Estimated by a model fitted to DFT

Pt(111) on Al-ended AlB2(0001) (aluminium diboride structure) was studied in surrogate r²SCAN+rVV10 (remark: this method has passed no lab check, and failed one on pairs that react), where its work of separation equals 4.84 J/m².